Learned estimates of DFT results for known or invented materials (not calculations).

At the ML-r2SCAN+rVV10 level, amorphous Zn43Ga40In17 oxide (remark: a learned potential made the glass) shows a mass per unit volume of 5.66 g cm⁻³.
According to ML-r2SCAN+rVV10 with HSE06 band edges, Fm-3m InTe(100) on P4/nmm Ba2OTe(001) (remark: this method failed a lab check) has a barrier height ΦBn of 1.33 eV.
According to ML-r2SCAN+rVV10, Co(0001) bonded to Sr-terminated SrVO₃(001) (remark: this method failed a lab check) has a reversible work per unit area to separate the interface into two free surfaces of 1.22 J/m2.
According to ML-DFT-HSE06, a BaMnSc₂S₅(110) slab (#26) (from the bulk band edges) has an E_vac − E_VBM of 5.87 eV.
At the ML-r2SCAN+rVV10 level, Be12Cd4Se4S3O9 (P4122) shows an E_f of -1.93 eV per atom.
At the ML-r2SCAN+rVV10 level, Im-3m Fe(110) on Fm-3m CoSi2(111), fit 2 (remark: this method failed a lab check) shows a work per unit area to separate the interface into two free surfaces of 4.07 J/m2.
According to ML-r2SCAN+rVV10, TiN(001) on ZrC(001) (rock salt structure) (remark: this method failed a lab check) has a reversible work per unit area to separate the interface into two free surfaces of 1.36 J/m2.
At the ML-DFT-HSE06 level, NaBiCdBr6 (P-31c) shows a predicted band gap Eg of 4.00 eV.
At the ML-DFT-r2SCAN level, Sn(SeS₄)₂ (#15) shows an ε_elec from r2SCAN of 5.09.
At the ML-DFT-r2SCAN level, SiO₂-La₂O₃-Ta₂O₅-TiO₂ glass (21.6 mol% La₂O₃, 18.3 mol% TiO₂ and 9.2 mol% Ta₂O₅, balance SiO₂) (remark: a learned potential made the glass) shows a predicted energy gap including band tails of 3.57 eV.
At the ML-DFT-PBEsol level, a BaNiAlSi₂(112̄3) slab (#166) shows an electron work function of 3.39 eV.
According to ML-DFT-r2SCAN, a Na₃AsSe₄(110) slab (#217) has an E_vac − E_VBM of 4.50 eV.
At the ML-r2SCAN with HSE06 band edges level, Co on Mg's site in MgGa2O4 (Imma) (in the growth that favours it most) (remark: further charges may be stable) shows a defect formation energy E^f for a mid-gap Fermi level of -0.34 eV.
At the ML-r2SCAN+rVV10 level, bilayer VO(OH)2 (remark: this method failed a lab check) shows an energy per unit area required to separate the layers of 0.933 J/m2.
According to ML-r2SCAN+rVV10, Bi₂PN (#1) has a plasma energy ħω_p of 1.60 eV.
At the ML-DFT-r2SCAN level, Tm3Sb4P2Rh6 (Amm2) shows a shear elastic modulus of 51 GPa.
According to ML-r2SCAN+rVV10, Mo(110) bonded to Al-terminated V₂AlC(0001) (remark: this method failed a lab check) has a reversible work per unit area to separate the interface into two free surfaces of 4.54 J/m2.
At the ML-HSE06 with spin–orbit coupling level, AlAs0.5Sb0.5/In0.0625Ga0.9375As0.3125Sb0.6875 on GaAs0.375Sb0.625(001) (remark: this method failed a lab check) shows a VBO (AlAs₀.₅Sb₀.₅ − In₀.₀₆₂₅Ga₀.₉₃₇₅As₀.₃₁₂₅Sb₀.₆₈₇₅) of -0.65 eV.
According to ML-r2SCAN+rVV10, bilayer Mn(OH)₂ (remark: this method failed a lab check) has an energy per unit area required to separate the layers of 0.568 J/m2.
At the ML-DFT-r2SCAN level, a Pb₅Ta₄O₁₅(101̄4) slab (#165) shows a surface formation energy of 0.80 J/m2.
According to ML-DFT-HSE06, interstitial O in Ge7ZrO16 (P-1) (remark: further charges may be stable) has a transition level ε(1+/0) measured from the VBM of 1.11 eV.
According to ML-DFT-HSE06, an Ag₃NbF₁₂(110) slab (#2) (from the bulk band edges) has an E_vac − E_VBM of 9.23 eV.
At the ML-r2SCAN+rVV10 level, C10H26O6P2Sn (P-1) shows an effective mass of holes of 11.7 mₑ.
According to ML-r2SCAN+rVV10 with HSE06 band edges, Sn(100) on C(111) (diamond structure) has a barrier height ΦBn of 3.90 eV.
According to ML-RPBE, a strontium aluminate(0001) slab (#182) has a H adsorption energy (RPBE) of 0.28 eV.
At the ML-r2SCAN with HSE06 band edges level, a Ca₅Au₃ contact on AlGaN₂(101̄0) (remark: this method failed a lab check) shows a barrier height ΦBn of 1.97 eV.
At the ML-DFT-r2SCAN level, YInTe₂ (#166) (remark: without LO-TO splitting) shows a highest phonon wavenumber at q = 0 (without LO–TO splitting) of 168 cm-1.
At the ML-DFT-r2SCAN level, Rh₅Ga₄Al (#123) shows a plasma energy ħω_p of 4.62 eV.
According to ML-HSE06 with spin–orbit coupling, In0.25Al0.75Sb/Zn0.4375Cd0.5625S0.5625Se0.0625Te0.375 on GaSb(001) (remark: this method failed a lab check) has a VBO (In₀.₂₅Al₀.₇₅Sb − Zn₀.₄₃₇₅Cd₀.₅₆₂₅S₀.₅₆₂₅Se₀.₀₆₂₅Te₀.₃₇₅) of 0.92 eV.
At the ML-DFT-r2SCAN level, Ba₄RhPd₆P₆ (#229) shows a predicted band gap Eg of 0.00 eV.
According to ML-r2SCAN+rVV10, ScTl5Sn7Te7S32 (I-4m2) (remark: without LO-TO splitting) has a highest phonon wavenumber at q = 0 (without LO–TO splitting) of 409 cm-1.
According to ML-DFT-r2SCAN, the (101) surface of Ba7Cu16CrO16 (I-42m) has an E_vac − E_VBM of 2.92 eV.